ML-r²SCAN gives a neutral Cu-site vacancy in MgCuNb (Pnma) (copper chemical potential at its upper limit) an E_f (unrelaxed) of 1.62 eV.
ML-r²SCAN predicts that a neutral Ru-site vacancy in InHfRu2 (P4/mmm) (ruthenium chemical potential at its upper limit) has an E_f (unrelaxed) of 1.30 eV.
ML-r²SCAN gives a neutral Se-site vacancy in Ba6As3Se2S (C2/m) (selenium chemical potential at its upper limit) an E_f (unrelaxed) of 4.30 eV.
ML-r²SCAN gives a neutral H-site vacancy in C4H20N18O2 (P-1) (hydrogen chemical potential at its upper limit) an E_f (unrelaxed) of 2.57 eV.
ML-r²SCAN gives a neutral Ta-site vacancy in In2RhTa6 (P-62m) (tantalum chemical potential at its upper limit) an E_f (unrelaxed) of 2.54 eV.
ML-r²SCAN predicts that a neutral Ag-site vacancy in Ag5Ca (P6/mmm) (silver chemical potential at its upper limit) has an E_f (unrelaxed) of 0.81 eV.
ML-r²SCAN gives a neutral Ni-site vacancy in Ni3P2 (C2/m) (nickel chemical potential at its upper limit) an E_f (unrelaxed) of 1.02 eV.
ML-r²SCAN gives a neutral Ni vacancy in Ni4In2Zr2O11 (C2) (Ni-rich) an E_f (unrelaxed) of 4.65 eV.